Predictions of a model fitted to DFT for possibly hypothetical materials.

With ML-r²SCAN+U, we obtain for a (001)-oriented surface of monoclinic Tm2VO5 (space group C2/c) (from the bulk band edges) (remark: 4f levels left out) an E_vac − E_VBM of 4.0 eV.